{"formula": "Pb2RuO6", "sg": "P42/mnm", "case": "neutral O vacancy, O-rich", "xc": "ML-r²SCAN", "defect formation energy [eV]": 1.78}
{"formula": "BaLa₂YAu₄", "sg": "R3̄m, rhombohedral", "xc": "ML-r²SCAN", "ħω_p [eV]": 3.57}
{"formula": "fcc Ag", "case": "dilute limit of Sn doping", "xc": "ML-r²SCAN", "solution energy relative to the elemental solute [eV]": 0.04}
{"formula": "Zn (0001)/BaWO₄ (001) stack", "xc": "ML-r2SCAN+rVV10 with HSE06 band edges", "Ec − EF at the interface [eV]": 2.00}
{"formula": "Ag3Sb on amorphous SiO2", "xc": "ML-r²SCAN", "remark": "a learned potential made the glass; this method failed a lab check", "effective workfunction Φ_eff [eV]": 4.17}
{"formula": "LaHg₂Ga₃", "sg": "C2/m, monoclinic", "xc": "ML-r²SCAN", "shear modulus [GPa]": 23.8}
{"formula": "1L-ZrS₂/Tl (0001) interface", "xc": "ML-r2SCAN+rVV10 with HSE06 band edges", "remark": "this method failed a lab check", "Ec − EF at the interface [eV]": 0.28}
{"formula": "Hf5Ga3 on GaN(000-1)", "xc": "ML-r2SCAN with HSE06 band edges", "remark": "this method failed a lab check", "Ec − EF at the interface [eV]": 0.78}
{"formula": "a-Al₂₆.₁Si₁₅.₃O₃₆.₃N₂₂.₃", "xc": "ML-r²SCAN", "remark": "a learned potential made the glass", "estimated electronic band gap taking tail states into account [eV]": 3.29}
{"formula": "Sr₃PbO₅", "sg": "Pmma, orthorhombic", "xc": "ML-r2SCAN+U", "estimated E_gap [eV]": 1.62}
{"formula": "Ti-Mo-Si-W metallic glass (27 at.% Mo, 10 at.% Si and 4 at.% W, balance Ti)", "xc": "ML-r²SCAN", "remark": "a learned potential made the glass", "density (d) [g cm⁻³]": 6.58}
{"formula": "W4OSe3", "sg": "Cmmm", "case": "(201) surface", "xc": "ML-r²SCAN", "workfunction [eV]": 4.73}